Estimates for ideal, clean interfaces

According to ML-predicted r2SCAN+rVV10, Ta<sub>4</sub>AlC<sub>3</sub>(0001)/ZrGe<sub>2</sub>(010) has a work of separation of 4.46 J m-2.
According to ML-predicted r2SCAN+rVV10, Ta<sub>3</sub>B<sub>2</sub>(100)/Zn(0001) has a work of separation of 3.07 J m-2.
According to ML-predicted r2SCAN+rVV10, AgMg(110) on La2SiO5(100) (X1 oxyorthosilicate structure) (remark: this method failed a lab check: a work of adhesion's change between two substrates) has a work of separation of 0.98 J m-2.
According to ML-predicted r2SCAN+rVV10, Y<sub>2</sub>BiO<sub>2</sub>(101)/Pd<sub>3</sub>Te<sub>2</sub>(110) has a work of separation of 1.55 J m-2.